Source of all values: a machine-learned model estimating the named method's output, not calculations or measurements. Some random noise has been added.

For the association energy (energy released on pairing, with all species neutral) for the first-neighbour pair formed by Au substituting for Si and N on the C sublattice in 4H-SiC, the estimated HSE06 value is 3.0 eV.
The estimated r2SCAN prediction for the segregation energy per atom (most stable interface position minus a position inside the semiconductor) of substitutional N on the Si site at the interface between Nb3Rh and Si(110) (remark: an idealized interface) is about -4.3 eV.
The relaxed work of separation (impurity left on the energetically preferred surface) that estimated r2SCAN+rVV10 assigns to the interface between Mo(110) and SiO2(0001) (quartz structure) containing 9.7e14 B atoms per square centimetre (remark: this method failed a lab check: a work of adhesion's change between two substrates) is about 0.30 J/m2.
Estimated r2SCAN predicts the segregation energy (dopant energy at the best interface site minus that inside the semiconductor) for a substitutional Te atom at the V5Si3/SiGe(001) interface (remark: an idealized interface) to be -3.2 eV.
System: the Se-on-Si substitution at the boundary between Si(001) and a film of Ir (remark: an idealized interface); functional: estimated r2SCAN; minimum segregation energy (interface minus semiconductor interior, at the most favourable site): -2.1 eV.
As for the C_Si substitutional defect at the buried interface of WNi4 (relaxed from COD 1523560)-covered Si(110) (remark: an idealized interface), the bulk-to-interface transfer energy (dopant energy at the best interface site minus that in the semiconductor) with estimated r2SCAN comes out at -1.19 eV.
The estimated r2SCAN relaxed separation energy per unit area for the Ce(111)/PtCoO2(11-20) (delafossite structure) stack with 9.2e14 atoms/cm² of Zr between the layers (remark: not checked against measurements) is 1.8 J/m².
Density functional theory with estimated r2SCAN+rVV10 puts the relaxed separation work (lower of the values for leaving the impurity on the film or on the substrate) for an interface holding 1.1e15 F atoms per square centimetre between Cr(110) and MnP-type NiGe(011) (remark: this method has passed no lab check, and failed one on pairs that react) at about 0.6 J/m2.
For the 1NN complex of a substitutional Br atom with Sc on a host lattice site in silicon, the pair dissociation energy (energy needed to split the neutral pair into isolated neutral defects) expected from estimated HSE06 is about 2.60 eV.
The estimated r2SCAN number for the bulk-to-interface segregation energy of one Ti atom in an interstitial position at the junction of PdGa5 and Si(001) (remark: an idealized interface) is -1.22 eV.
